Compound, Space group, Functional, Remark, Result
amorphous S₀.₈₆Si₀.₁₄, -, ML-r²SCAN with HSE06's shift, a learned potential made the glass; this method failed a lab check, estimated E_g (Tauc) 2.59 eV
Hf₄Nb₂P₃O₁₄, "P4/mmm, no. 123", ML-r²SCAN+U, -, hole effective mass 2.06 m₀